Surrogate-model predictions

## 4H-carborundum, B replacing Si adjacent to Au replacing C
estimated HSE06 results
pair binding energy ((Au_C–B_Si)⁺¹ formed from Au_C⁺¹ + B_Si⁰, energy cost of separating the pair): 2.44 eV

## zincblende Si0.5Ge0.5, O in an interstitial position adjacent to Pt replacing Si, an ordered alloy
ML-HSE06 results
pair binding energy (Fermi energy at the conduction band edge, energy cost of separating the pair): 0.35 eV